Compound & Space group & Theory & Remark & Result \\
\hline
Mn3Sn2Hg5O15 & Pnma & ML-HSE06 & - & optical birefringence 0.107 \\
Co6As4S9O10 & R-3m & ML-r2SCAN & - & V/N 16.0 Å³/atom \\
orthorhombic Cu$_{3}$Sn(100) deposited on orthorhombic BeSiN$_{2}$(100) & - & ML-r2SCAN+rVV10 & - & minimum distance across the interface d$_{min}$ 2.03 angstrom \\
amorphous In$_{0.48}$Sn$_{0.4}$Al$_{0.12}$O$_{1.7}$ & - & ML-r2SCAN+rVV10 & a learned potential made the glass & average distance between bonded atoms 2.086 angstrom \\
RhIrMg$_{2}$Ba & P4/mmm & ML-r2SCAN & - & imaginary part of the dielectric function at 633 nm 13.8 \\
Mg$_{3}$Ca & Cmcm & ML-r2SCAN & - & Im ε$_{inter}$ at ħω = 0.75 eV 57 \\
SnRb$_{2}$As$_{2}$S$_{6}$ & P$\bar{3}$ & ML-r2SCAN+rVV10 and r2SCAN & - & mean longitudinal optical phonon energy 25.6 meV \\
P63/mmc WS2(0001) on Pnma Sn2S3(001) & - & ML-r2SCAN+rVV10 & - & minimum distance across the interface d$_{min}$ 3.35 angstrom \\
LiTi4O5 & I4/m & ML-r2SCAN & - & optical dielectric constant (real part, 633 nm) -6.9 \\
NaTi$_{10}$Sb$_{5}$ & I422 & ML-r2SCAN & - & reflectance at 650 nm 48.2 % \\
BiPbF$_{7}$ & P2$_{1}$ & ML-r2SCAN shifted to the HSE06 gap & - & direct absorption edge (α = 10 μm⁻¹) 4.24 eV \\
Cr$_{2}$Li$_{6}$O$_{7}$ & P$\bar{1}$ & ML-r2SCAN+U shifted to the HSE06 gap & - & ideal solar cell efficiency for a 0.5 μm thick absorber with direct absorption only 4.3 % \\